Machine-learning estimates, not calculations

[estimated HSE06] ZrO2 (P42/nmc), Al migration by the interstitial mechanism, tetragonal, charge +3: migration barrier = 2.24 eV